# Learned estimates of DFT results for possibly hypothetical materials

1. LiNb2O2Sc2Sn [R-3m]: ML-r2SCAN+rVV10 predicted band gap 0.00 eV
2. calcium bismuth neptunium oxide CaBi2NpO8 [Cmmm]: ML-r2SCAN predicted band gap 0.00 eV
3. Cu2CdGeSe3S [Cm], interstitial H: ML-HSE06 (remark: further charges may be stable) transition level above valence band (+1/0) 1.01 eV
4. cubic Mo(100)/tetragonal NdSF(001): ML-r2SCAN+rVV10 with HSE06 band edges (remark: this method failed a lab check; 4f levels left out) electron barrier -0.15 eV
5. ZnCdSe (18.75% Zn)/In0.625Ga0.375As0.5Sb0.5 heterostructure, (001) orientation, at the in-plane lattice constant of In0.8125Al0.1875As: ML-HSE06 + spin-orbit coupling (remark: this method failed a lab check) electron barrier from the first layer into the second 0.07 eV
6. PdAu6Zn [I4/mmm]: ML-r2SCAN formation energy -0.13 eV per atom
7. Br-doped Cu at 500 K: ML-r2SCAN free energy of segregation to grain boundaries -1.15 eV
8. BiNaO5P2S2 [C2]: ML-r2SCAN mean electron effective mass 0.99 electron masses
9. interface between AuCu and H-terminated diamond(001): ML-r2SCAN with HSE06 band edges (remark: this method failed a lab check) electron barrier 4.91 eV
10. iron titanium oxide Fe4Ti2O9 [P-1], Ti–Fe exchange defect, charge: 0: ML-r2SCAN+U energy to exchange two nearby atoms -0.13 eV
11. FeGe4MgO10 [Amm2]: ML-r2SCAN+U and HSE06 static dielectric constant 8.7
12. Zr3ZnHg intermetallic [P42/mnm], (103) surface: ML-r2SCAN adsorption energy of Cl by r2SCAN -2.99 eV